Values estimated by a neural network for materials that may not exist (not first-principles results).

When a film of PbSe(100) [Fm-3m] on CuAlTe2(110) [I-42d], coincidence cell 3 is calculated with ML-r2SCAN+rVV10 (remark: this method failed a lab check), the W_sep is 0.43 J m⁻².
We ran ML-DFT-r2SCAN on the (001) surface of Be3Ni5Mo3W (space group Amm2) and found that its r²SCAN adsorption energy of NH2 is -1.18 eV.
We ran ML-r2SCAN+rVV10 on monolayer MoSe2 on Ir(111) and found that its unrelaxed W_sep is 1.24 J m⁻².
We ran ML-r2SCAN with HSE06 band edges on a missing Ge atom in ordered GaGeSe0.5S0.5 (space group C2/c) (remark: further charges may be stable) and found that its trap level Et − Ev (0/−1) is 0.34 eV.
We ran ML-DFT-HSE06 on Al3Te3I (space group Pnma) and found that its predicted band gap is 2.55 eV.
We ran ML-DFT-r2SCAN on BaZn3As2Pd15Rh2 (space group P31m) and found that its intrinsic resistivity at 300 K is 49 μΩ·cm.
When the 1L arsenene/Ag(111) interface is calculated with ML-r2SCAN+rVV10 with HSE06 band edges (remark: this method failed a lab check), the barrier height ΦBn is 0.52 eV.
When amorphous Hf64N36 oxynitride with 22% N is calculated with ML-r2SCAN with HSE06's shift (remark: a learned potential made the glass; this method failed a lab check), the predicted E_Tauc is 3.56 eV.